Surrogate-model predictions for real and hypothetical materials (not simulated directly)

a cubic V2MoFe(110) slab (space group Fm-3m, no. 225) was studied in ML-DFT (r2SCAN), where its E_surf equals 2.7 J/m².
a cubic Zr7Ta2N9(111) slab (space group Fm-3m, no. 225) was studied in ML-DFT (r2SCAN), where its WF equals 4.0 eV.